A fitted model's guesses (not simulated directly)

| Formula | Method | Remark | E_c − E_F at the interface [eV] |
|---|---|---|---|
| interface between PdTe and CdZnTe2(110) | ML-r2SCAN with HSE06 band edges | this method failed a lab check | 1.0 |
| TaIr3 on c-BN(110) | ML-r2SCAN with HSE06 band edges | this method failed a lab check | 3.2 |
| interface between LaPt2 and GaAs(001) | ML-r2SCAN with HSE06 band edges | this method failed a lab check | 0.4 |
| interface between ZrGa2 and SiGe(001) | ML-r2SCAN with HSE06 band edges | this method failed a lab check | 0.4 |
| VGe2 on 3C-SiC(001) | ML-r2SCAN with HSE06 band edges | this method failed a lab check | 0.4 |
| interface between HfW2 and GaAs(001) | ML-r2SCAN with HSE06 band edges | this method failed a lab check | 0.5 |
| interface between Nb3Ir and c-BN(001) | ML-r2SCAN with HSE06 band edges | this method failed a lab check | 3.5 |
| interface between RhGa and GaAs(001) | ML-r2SCAN with HSE06 band edges | this method failed a lab check | 0.7 |
| Hf5Sn3 on InGaAs2(001) | ML-r2SCAN with HSE06 band edges | this method failed a lab check | -0.1 |
| interface between TiAl3 and AlAs(001) | ML-r2SCAN with HSE06 band edges | this method failed a lab check | 0.7 |
| interface between Ni2Si and AlGaN2(000-1) | ML-r2SCAN with HSE06 band edges | this method failed a lab check | 1.8 |
| interface between LaOs2 and Ga2AsP(001) | ML-r2SCAN with HSE06 band edges | this method failed a lab check | 0.8 |
| Lu3Si5 on N-terminated diamond(111) | ML-r2SCAN with HSE06 band edges | this method failed a lab check | 1.9 |
| NbSn2 on AlP(110) | ML-r2SCAN with HSE06 band edges | this method failed a lab check | 0.8 |
| interface between ZrZn2 and Si(001) | ML-r2SCAN with HSE06 band edges | this method failed a lab check | 0.2 |
| interface between MnCoSi and Ge(110) | ML-r2SCAN with HSE06 band edges | this method failed a lab check | 0.5 |
| V3Sn on SiGe(001) | ML-r2SCAN with HSE06 band edges | this method failed a lab check | 0.6 |
| interface between Ni4B3 and InGaP2(001) | ML-r2SCAN with HSE06 band edges | this method failed a lab check | 0.8 |
| interface between TiRh3 and AlP(001) | ML-r2SCAN with HSE06 band edges | this method failed a lab check | 0.7 |
| interface between TiIr and BP(001) | ML-r2SCAN with HSE06 band edges | this method failed a lab check | 1.0 |
| interface between Pt2Ga3 and Ga2AsSb(001) | ML-r2SCAN with HSE06 band edges | this method failed a lab check | 0.2 |
| interface between PtTe and AlSb(001) | ML-r2SCAN with HSE06 band edges | this method failed a lab check | 1.1 |
| interface between YC2 and O-terminated diamond(001) | ML-r2SCAN with HSE06 band edges | this method failed a lab check | 3.7 |
| interface between Hf2Cu and N-terminated diamond(110) | ML-r2SCAN with HSE06 band edges | this method failed a lab check | 2.6 |
| interface between PdTe and β-Ga2O3(-201) | ML-r2SCAN with HSE06 band edges | this method failed a lab check | 1.3 |
| Pt3Te4 on BeTe(001) | ML-r2SCAN with HSE06 band edges | this method failed a lab check | 2.2 |
| Mg2Er on β-Ga2O3(-201) | ML-r2SCAN with HSE06 band edges | this method failed a lab check; 4f levels left out | -0.3 |
| interface between LaIr2 and CdZnTe2(110) | ML-r2SCAN with HSE06 band edges | this method failed a lab check | 0.3 |
| interface between TiZn2 and c-BN(110) | ML-r2SCAN with HSE06 band edges | this method failed a lab check | 3.0 |
| CuAl on GaSb(001) | ML-r2SCAN with HSE06 band edges | this method failed a lab check | 0.3 |
| interface between Nb4N5 and Si(110), with interfacial Pt | ML-r2SCAN with HSE06 band edges | this method failed a lab check | 0.6 |
| YRh on AlN(000-1) | ML-r2SCAN with HSE06 band edges | this method failed a lab check | 2.7 |